Estimates, from a fitted model

Table. ML-estimated band gap [eV].
Bi0.3P0.7 is 0.32
BaIrO6SbYb is 1.6
Br3EuRb [#127] is 2.9
Ba1.5876Sn0.1764H2.529Cl is 2.9
Ca0.01Ba0.99Y2MgO5 [#71] is 5.2
Ag2Ge3NiS8 is 1.9
CsDyO3Zn is 4.4
ClInO2Sr [#63] is 3.7
Ho3Mg0.25Hg0.25SiS7 [P63] is 2.6
Ce6.85Tb0.15O12 is 3.1
La2O2(SiN2) [P-3m1] is 3.6
HoEuCuS0.05Se2.95 [#62] is 1.7
K8Y6MnV6Se29 is 0.9
BaH5K3 is 4.4
ClHo21K6Se34 is 2.0
GaLi5S4 is 3.9
Ba3Ho1.8Y0.2P4S16 is 3.3
Co6In32Se21 is 0.72
Ba0.1CsO4PPb0.9 is 4.3
La(BrO3)2·2H2O is 5.2
Ag2BeGeSe4 is 2.0
Sb2S0.43Te2.57 is 0.38
KCl0.47Br0.53 is 7.5
AgGd3S7Si is 2.6